1. junction between GaAsP (62.5% P) and InGaP (31.25% In) on a (001) GaAs substrate: ML-HSE06 with spin–orbit coupling (remark: this method failed a lab check) VBO (GaAs0.375P0.625 relative to In0.3125Ga0.6875P) 0.2 eV
2. junction between Hg0.6875Zn0.1875Cd0.125S0.0625Te0.9375 and Zn0.3125Cd0.1875Mg0.5Te on a (001) CdTe substrate: ML-HSE06 with spin–orbit coupling (remark: this method failed a lab check) VBO (Hg0.6875Zn0.1875Cd0.125S0.0625Te0.9375 relative to Zn0.3125Cd0.1875Mg0.5Te) 0.6 eV
3. junction between Al0.875Ga0.125P0.6875Sb0.3125 and In0.0625Al0.9375As0.3125P0.6875 on a (001) AlAs0.4375P0.5625 substrate: ML-HSE06 with spin–orbit coupling (remark: this method failed a lab check) VBO (Al0.875Ga0.125P0.6875Sb0.3125 relative to In0.0625Al0.9375As0.3125P0.6875) 0.8 eV
4. junction between InAlP (31.25% In) and Al0.3125Ga0.6875As0.625P0.375 on a (001) Si substrate: ML-HSE06 with spin–orbit coupling (remark: this method failed a lab check) VBO (In0.3125Al0.6875P relative to Al0.3125Ga0.6875As0.625P0.375) -0.5 eV
5. junction between SiGe (6.25% Ge) and InGaAs (12.5% In) on a (001) Si0.28125Ge0.59375Sn0.125 substrate: ML-HSE06 with spin–orbit coupling (remark: this method failed a lab check) VBO (Si0.9375Ge0.0625 relative to In0.125Ga0.875As) 0.0 eV
6. junction between InGaAs (31.25% In) and In0.4375Al0.5Ga0.0625As0.75P0.25 on a (001) In0.375Al0.625As substrate: ML-HSE06 with spin–orbit coupling (remark: this method failed a lab check) VBO (In0.3125Ga0.6875As relative to In0.4375Al0.5Ga0.0625As0.75P0.25) 0.4 eV
7. In0.1875Ga0.8125P/In0.1875Ga0.8125As0.75Sb0.25 on In0.625Al0.375P(001): ML-HSE06 with spin–orbit coupling (remark: this method failed a lab check) VBO (In0.1875Ga0.8125P relative to In0.1875Ga0.8125As0.75Sb0.25) -0.7 eV
8. junction between Al0.375Ga0.625As0.375Sb0.625 and GaAsP (50% P) on a (001) InP substrate: ML-HSE06 with spin–orbit coupling (remark: this method failed a lab check) VBO (Al0.375Ga0.625As0.375Sb0.625 relative to GaAs0.5P0.5) 0.3 eV
9. junction between InSb and HgCdTe (56.25% Hg) on a (001) In0.8125Ga0.1875Sb substrate: ML-HSE06 with spin–orbit coupling (remark: this method failed a lab check) VBO (InSb relative to Hg0.5625Cd0.4375Te) 0.3 eV
10. junction between CdSeTe (68.75% Te) and Hg0.375Cd0.625S0.25Te0.75 on a (110) CdSe0.6875Te0.3125 substrate: ML-HSE06 with spin–orbit coupling (remark: this method failed a lab check) VBO (CdSe0.3125Te0.6875 relative to Hg0.375Cd0.625S0.25Te0.75) -0.1 eV
11. junction between GaAsSb (37.5% Sb) and InAsP (43.75% P) on a (001) GaP substrate: ML-HSE06 with spin–orbit coupling (remark: this method failed a lab check) VBO (GaAs0.625Sb0.375 relative to InAs0.5625P0.4375) 0.5 eV
12. junction between MgS and SiGe (68.75% Ge) on a (110) Ge substrate: ML-HSE06 with spin–orbit coupling (remark: this method failed a lab check) VBO (MgS relative to Si0.3125Ge0.6875) -2.5 eV